Machine-learning estimates, not calculations

According to ML-estimated r2SCAN+rVV10, C2/m NbSb2(001) on P63/mmc Tm(0001) has a work of separation of 3.27 J/m².
At the ML-estimated r2SCAN+rVV10 level, a tetragonal MoO2(100)/Fe3Al2Si4(010) stack shows a work of separation of 2.15 J/m².
According to ML-estimated r2SCAN+rVV10, a c-BN(110)/Cu2SiS3(010) stack has a work of separation of 1.11 J/m².
At the ML-estimated r2SCAN+rVV10 level, a Ta2C(10-10)/LaNi2(100) stack shows a work of separation of 4.33 J/m².